ML-DFT-r2SCAN gives Bi$_{2}$Nb$_{2}$PtRh (Pm, monoclinic) a m$_{e}$* of 0.55 m_e.

ML-DFT-HSE06 gives a (010) slab of indium monosulfide (Pnnm, orthorhombic) (from the bulk band edges) a VBM depth below vacuum of 6.87 eV.

ML-DFT-r2SCAN predicts that Ag$_{2}$Cr$_{3}$Ge$_{3}$Hf$_{4}$O$_{24}$ (R32, rhombohedral) has a static ε$_{r}$ of 11.0.

ML-DFT-r2SCAN gives BiKSr (F$\bar{4}$3m, cubic) a high-frequency dielectric constant ε$_{∞}$ (r2SCAN) of 6.20.

ML-r2SCAN+rVV10 predicts that Br$_{2}$C$_{18}$Ga$_{17}$NO$_{5}$ (P1, triclinic) has a m$_{e}$* of 0.92 m_e.

ML-HSE06 + spin-orbit coupling gives InP0.125Sb0.875/AlSb on InP0.25Sb0.75(001) (remark: this method failed a lab check) a ΔE$_{c}$ (AlSb relative to InP$_{0.125}$Sb$_{0.875}$) of 0.79 eV.

ML-DFT-r2SCAN predicts that Al$_{2}$TaTi$_{3}$ (P$\bar{3}$m1, trigonal) has a ΔH$_{f}$ of -0.35 eV/atom.

ML-DFT-r2SCAN gives the Ca_Ba + Ba_Ca antisite pair in ordered Ca$_{0.5}$Ba$_{0.5}$SiO$_{3}$ (C2/c, monoclinic) (charge: 0) a formation energy of a pair of neighbouring anti-site defects of 0.68 eV.

ML-DFT-r2SCAN gives the interface between CrHf and amorphous ZrO$_{2}$ (remark: a learned potential made the glass) an unrelaxed W$_{sep}$ of 4.09 J m⁻².

ML-r2SCAN+rVV10 predicts that I$\bar{4}$2m Cu$_{2}$HgGeS$_{4}$(001) deposited on Amm2 BaTiO$_{3}$(010) (remark: this method failed a lab check) has a W$_{sep}$ of 0.63 J m⁻².

ML-DFT-HSE06 gives γ-GeSe$_{4}$Sr$_{2}$ a predicted bandgap of 2.77 eV.

ML-r2SCAN+rVV10 predicts that Ni$_{14}$Sb$_{86}$ glass (mass density 2.503 g cm⁻³) (remark: a learned potential made the glass) has a Young's modulus of elasticity of 51.2 GPa.

ML-r2SCAN with HSE06's shift gives Ge$_{0.53}$Hf$_{0.37}$Ta$_{0.1}$O$_{2.05}$ glass (remark: a learned potential made the glass; this method failed a lab check) a predicted optical band gap (Tauc) of 5.03 eV.

ML-r2SCAN+rVV10 predicts that GdK$_{2}$Na$_{4}$Sb$_{2}$Se$_{10}$Tl (P$\bar{1}$, triclinic) has a ΔH$_{f}$ of -1.06 eV/atom.

ML-DFT-r2SCAN predicts that Tl in Cu at 750 K has a grain boundary segregation free energy of -0.73 eV.

ML-DFT-r2SCAN predicts that Ba$_{2}$N$_{4}$SrW (Fddd, orthorhombic) (at 300 K) has a phonon thermal conductivity of the isotopically pure crystal of 1.11 W/(m·K).

ML-r2SCAN with HSE06 band edges predicts that Se vacancy in YCsSe2 (C2/m) (in the growth that favours it most) (remark: further charges may be stable) has a defect formation energy E^f for a mid-gap Fermi level of -0.26 eV.

ML-DFT-r2SCAN gives GaIrMnPt (I$\bar{4}$m2, tetragonal) a ħω_p of 3.33 eV.

ML-r2SCAN+rVV10 gives AuRb$_{3}$Te (P2$_{1}$/m, monoclinic) (remark: without LO-TO splitting) a highest optical phonon frequency at Γ of 132 cm^-1.

ML-r2SCAN+rVV10 gives F$_{8}$Gd$_{2}$Pb (C2/m, monoclinic) a predicted bandgap of 5.70 eV.

ML-DFT-r2SCAN predicts that La2AuIn4Y3 (P-4m2) has a predicted bandgap of 0.00 eV.

ML-r2SCAN with hybrid band edges gives a film of amorphous B$_{0.6}$Ta$_{0.4}$O$_{1.9}$ on 4H-SiC (remark: a learned potential made the glass; this method failed a lab check) a CBO (barrier for electrons) of 0.92 eV.

ML-DFT-r2SCAN predicts that a neutral Ni vacancy in Ni3N (R-3c) (Ni-rich) has an energy of formation of 0.72 eV.

ML-DFT-r2SCAN predicts that Al$_{7}$Cr$_{2}$Ga$_{2}$Ru$_{2}$ (R$\bar{3}$m, rhombohedral) has a ΔH$_{f}$ of -0.34 eV/atom.

ML-r2SCAN+rVV10 with HSE06 band edges predicts that Fm$\bar{3}$m MgO(100) contacted by I4$_{1}$md TaAs(103) (remark: this method failed a lab check) has an n-SBH of 4.39 eV.

ML-r2SCAN+rVV10 with HSE06 band edges gives the Ibam Ba$_{2}$ZnBi$_{2}$(010)/R$\bar{3}$ ZnPdF$_{6}$(01$\bar{1}$2) heterojunction a ΔE$_{v}$ (Ba$_{2}$ZnBi$_{2}$ relative to ZnPdF$_{6}$) of 3.45 eV.

ML-DFT-r2SCAN gives the interface between Pb$_{3}$Zn and amorphous ZrO$_{2}$ (remark: a learned potential made the glass; this method failed a lab check) a metal gate effective work function of 4.09 eV.

ML-RPBE predicts that a (001) slab of Cu$_{5}$Ge$_{6}$In (P2/m, monoclinic) has an OH adsorption energy (RPBE) of 0.17 eV.

ML-r2SCAN+rVV10 gives a two-layer TiOI slab (remark: this method failed a lab check) a work of separation W$_{sep}$ of 0.254 J m⁻².

ML-r2SCAN with HSE06 band edges predicts that the interface between Mo$_{3}$Ge and AlGaN$_{2}$(000$\bar{1}$) (remark: this method failed a lab check) has an n-SBH of 1.87 eV.

ML-DFT-r2SCAN predicts that MgPd3Sb (P2/m) has a shear modulus G of 30.0 GPa.

ML-DFT-r2SCAN predicts that Bi$_{2}$CoTi$_{8}$ (C2/m, monoclinic) has a ΔH$_{f}$ of -0.13 eV/atom.